{"compound": "Cd8Mg8Ge16As31N (010) surface", "space_group": "P1", "method": "ML-r²SCAN", "surface energy [J/m2]": 0.64}
{"compound": "C13H9N5O5Zn", "space_group": "C2/c", "method": "ML-r²SCAN", "mean lattice thermal conductivity with one isotope of each element at 300 K by the Boltzmann equation in r2SCAN [W/(m K)]": 1.60}
{"compound": "Zn16Ge7CO32", "space_group": "Cm", "method": "ML-r2SCANh", "formation energy [eV/atom]": -1.68}
{"compound": "Bi2Se2S", "space_group": "Pnma", "method": "ML-r2SCAN+rVV10", "hole mass [m_e]": 1.01}
{"compound": "Ge24Se5", "space_group": "Imm2", "system": "selenium-site titanium (Ti(Se))", "method": "ML-HSE", "remark": "further charges may be stable", "transition level above valence band (0/-1) [eV]": 0.36}
{"compound": "SnIn4MnNp2Se10S4", "space_group": "Pc", "system": "300 K", "method": "ML-r²SCAN", "isotopically pure lattice thermal conductivity [W/(m K)]": 1.02}
{"compound": "Pd2Al8Ge", "space_group": "C2/m", "method": "ML-r²SCAN", "plasma frequency [eV]": 5.31}
{"compound": "crystalline Hf3WC4 on amorphous ZrO2 with 2 O/nm² between them", "method": "ML-r²SCAN", "remark": "a learned potential made the glass", "unrelaxed work of separation [J/m²]": 4.16}
{"compound": "UMg2Rb3Se6", "space_group": "C2/m", "method": "ML-r2SCAN+rVV10", "bulk modulus [GPa]": 37.2}
{"compound": "InGaAs2(110) with a RhGa overlayer", "method": "ML-r²SCAN", "interface energy [J/m²]": 0.89}
{"compound": "SrGe2O3", "space_group": "Pcca", "system": "(010) surface, from the bulk band edges", "method": "ML-HSE", "ionization potential [eV]": 5.93}
{"compound": "ThWAl2", "space_group": "Pnma", "system": "(102) surface", "method": "ML-r2SCAN+rVV10", "work function [eV]": 3.62}